{"formula": "Cu-In compound CuIn3", "sg": "Cmcm", "xc": "ML-r²SCAN", "vibrational free energy (100 K) [meV/atom]": 7.8}
{"formula": "NaO6RuSi2", "sg": "C2/c", "xc": "ML-r²SCAN+U", "vibrational free energy (100 K) [meV/atom]": 86.7}
{"formula": "AuBi2Cs4LuO9", "sg": "P2/c", "xc": "ML-r²SCAN+U", "vibrational free energy (100 K) [meV/atom]": 38.7}
{"formula": "LaCrYO6 (lanthanum chromium yttrium oxide)", "sg": "P1", "xc": "ML-r²SCAN+U", "vibrational free energy (100 K) [meV/atom]": 64.2}
{"formula": "Ca2CdP2", "sg": "Ibam", "xc": "ML-r²SCAN", "vibrational free energy (100 K) [meV/atom]": 28.0}
{"formula": "MgZn5O6 (magnesium zinc oxide)", "sg": "C2/m", "xc": "ML-r²SCAN", "vibrational free energy (100 K) [meV/atom]": 54.0}
{"formula": "MgGa2SnCl4 (magnesium gallium tin chloride)", "sg": "I-42m", "xc": "ML-r²SCAN", "vibrational free energy (100 K) [meV/atom]": 16.0}
{"formula": "BaFe(SO4)2", "sg": "P-1", "xc": "ML-r²SCAN+U", "vibrational free energy (100 K) [meV/atom]": 85.7}
{"formula": "InHf3F15 (indium hafnium fluoride)", "sg": "R-3c", "xc": "ML-r²SCAN", "vibrational free energy (100 K) [meV/atom]": 51.8}
{"formula": "Be2OSe", "sg": "P4/nmm", "xc": "ML-r²SCAN+rVV10", "vibrational free energy (100 K) [meV/atom]": 80.9}
{"formula": "Cs7InAg8F32 (cesium indium silver fluoride)", "sg": "Cc", "xc": "ML-r²SCAN", "vibrational free energy (100 K) [meV/atom]": 32.9}
{"formula": "Ag2CdO2Se2Sn", "sg": "C2", "xc": "ML-r²SCAN+rVV10", "vibrational free energy (100 K) [meV/atom]": 25.9}